Every entry in this file is a machine-learned estimate of what the listed functional would return, not a calculated or measured result. Some random noise has been added.

Applied to Ag(001) in contact with Ta-terminated TaN(0001) (ε-TaN structure) across an interface containing 7.7e14 atoms/cm² of F (remark: this method has passed no lab check, and failed one on pairs that react), ML-predicted r²SCAN+rVV10 gives the relaxed work of adhesion as 1.0 J m-2.
When the Ba-B pair (Ba_Si–B_i) in zincblende SiC is treated with ML-predicted DFT-HSE06, the pairing energy (neutral pair from neutral constituents, isolated defects minus complex) is about 2.45 eV.
The ML-predicted DFT-HSE06 prediction for the binding energy Eb for neutral defects (isolated defects minus complex) of a Ba–Ca defect pair (Ba_{Ge}–Ca_{Ge}) in diamond-cubic Ge is 2.3 eV.
The entry for a single Nb interstitial located at the Ge(001)/W boundary (remark: an idealized interface) records the ML-predicted DFT-r2SCAN interfacial segregation energy (energy at the preferred interface site, taking the semiconductor interior as zero) as -2.79 eV.
Within the ML-predicted r²SCAN+rVV10 approximation, the relaxed separation work for an interface holding 8.9e14 atoms/cm² of Cl between In(101) and VC(110) (rock salt structure) (remark: this method has passed no lab check, and failed one on pairs that react) takes the value about 0.8 J m-2.
With exchange and correlation described by ML-predicted DFT-HSE06, the pair binding energy for neutral defects (isolated defects minus complex) for the lanthanum-tungsten pair (La_Si–W_i) in Si is about 2.48 eV.
Estimated relaxed film-substrate work of separation for LaScO3(100) (orthorhombic perovskite structure) coated with Rh(001), with a sheet density of 2.2e14 C atoms per cm² at the boundary (remark: this method failed a lab check: a work of adhesion's change between two substrates) (ML-predicted r²SCAN+rVV10): 1.9 J m-2.
Using ML-predicted DFT-r2SCAN, we find that the dopant segregation energy (best interface site relative to the semiconductor interior, negative if the interface is preferred) for the Zn_i defect placed at the Pd (fcc)-on-Si(110) interface (remark: an idealized interface) is about -2.3 eV.
With ML-predicted DFT-r2SCAN, the work of separation (relaxed, with the impurity staying on whichever surface gives the lower energy) for the W(110)/WO2(111) (tugarinovite structure) interface after the addition of a sheet density of 1.0e15 S atoms per cm² (remark: not checked against measurements) is 0.4 J m-2.
Using ML-predicted DFT-HSE06, we find that the binding energy Eb (> 0 is attractive) for neutral pair from neutral constituents for Au on Ge's site next to interstitial B in diamond-cubic Ge (Fd-3m) is 1.96 eV.
The relaxed separation work (lower of the values for leaving the impurity on the film or on the substrate) that ML-predicted r²SCAN+rVV10 assigns to the Li(110)/AlN(11-20) (wurtzite structure) interface with 2.8 atoms/nm² of N (remark: this method failed its lab check) is 2.1 J m-2.
With the ML-predicted DFT-HSE06 functional, the pairing energy (positive = bound) for neutral defects for Br_{Sb}-Sr_{Ga} in zinc blende gallium(III) antimonide works out to 3.0 eV.
The binding energy (positive if they attract) (between neutral defects) obtained with ML-predicted DFT-HSE06 for the chlorine–scandium complex (Cl$_\text{i}$–Sc$_\text{i}$) in cuprite (copper(I) oxide) is 2.06 eV.
The ML-predicted DFT-HSE06 value of the pair binding energy (neutral defects, positive if bound) for Cl on O's site next to interstitial Pt in tetragonal SrTiO3 (I4/mcm) is -0.41 eV.
According to ML-predicted DFT-HSE06, the interstitial detachment energy (cost of moving the added interstitial far from the cluster, all species neutral) for diamond cubic Si (Fd-3m) containing a single Li interstitial attached to the vacancy-centred InV cluster equals 1.3 eV.
System: Co incorporated on the Si sublattice adjacent to a S interstitial in zinc-blende Si0.5Ge0.5 (F-43m, No. 216, alloy with ordered site occupancy); functional: ML-predicted DFT-HSE06; binding energy Eb (positive if bound) for neutral defects: 1.40 eV.
